Read every value below as a machine-learned estimate of what the stated method would give, not as a calculation or measurement. Some random noise has been added.

The table lists the ML-estimated r2SCAN work of adhesion (energy per area to part the interface into relaxed surfaces, leaving the impurity where the energy is lower) for the Ga(010)-on-rock salt-type ZrC(001) interface carrying an amount of O equivalent to 2/3 ML (remark: not checked against measurements) as 1.1 J/m2.
Within the ML-estimated r2SCAN approximation, the segregation energy per atom (most stable interface position minus a position inside the semiconductor) for a single Zn atom replacing Ge at the buried interface of Mo3Ge-covered Ge(110) (remark: an idealized interface) takes the value about -0.96 eV.
Checked the ML-estimated r2SCAN+rVV10 work of separation for Ir(111) on rhenium diboride-type ReB2(10-10) with 4.6e14 atoms/cm² of H trapped beneath the film (remark: this method has passed no lab check, and failed one on pairs that react) and got 3.6 J/m².
For the binding energy of a single Ga atom replacing Zn adjacent to an extra Cr atom between lattice sites in zinc-blende ZnS (remark: all defects neutral), ML-estimated HSE06 yields about 0.64 eV.
Using ML-estimated HSE06, we find that the association energy (energy released on pairing, with all species neutral) for substitutional Sb on the O site directly beside Na at an interstitial site in SnO2 (P42/mnm) is about 0.63 eV.
ML-estimated r2SCAN+rVV10 interfacial work of separation (both surfaces relaxed, impurity retained by the one that binds it more strongly) for La(111) deposited over 1.43 ML of F on CrB-type TaB(111) (remark: this method has passed no lab check, and failed one on pairs that react): about 2.22 J/m2.
Estimated total binding energy (energy released on assembling the neutral cluster from isolated neutral defects) for the Si2In2V cluster in Ge (Fd-3m) (ML-estimated HSE06): 1.7 eV.
The cumulative binding energy that ML-estimated HSE06 assigns to the vacancy-dopant cluster As3V in germanium (remark: all defects neutral) is 4.24 eV.
Result for the Ni(001)/TiN(001) (rock salt structure) stack with Cr at 0.31 monolayer coverage between the layers (remark: not checked against measurements), ML-estimated r2SCAN level, separation energy per unit area (after relaxation, impurity kept on the side that minimizes the energy): 3.2 J/m2.
The table lists the ML-estimated HSE06 pair stabilization energy (energy saved by combining two neutral defects into a neutral complex) for a single Pt interstitial paired with the Pt interstitial at nearest-neighbour distance in SiGe, ordered as zinc blende (the real alloy is random) as 1.13 eV.
Result for the Mo3Ga (relaxed from COD 4003990)/Si(001) interface with N substituting for Si (remark: an idealized interface), ML-estimated r2SCAN level, bulk-to-interface transfer energy (dopant energy at the best interface site minus that in the semiconductor): -2.2 eV.
Note that the ML-estimated HSE06 defect binding energy (pair and separate parts all uncharged, positive means bound) for interstitial Co and interstitial Al side by side in quartz-type GeO2 is about 1.2 eV.
The ML-estimated HSE06 attachment energy (one extra neutral interstitial joining a neutral cluster, positive if bound) for the complex formed when an interstitial Cl atom joins a vacant site bordered by three As in substitutional positions in germanium is 2.8 eV.
